Machine-learning estimates, not calculations

Q: What does surrogate HSE06 give for a complex of an Au atom occupying a Si site and an extra, interstitial Cl atom in silicon (remark: shallow levels aren't counted)?
A: The transition level above valence band (+2/+1) is 0.01 eV.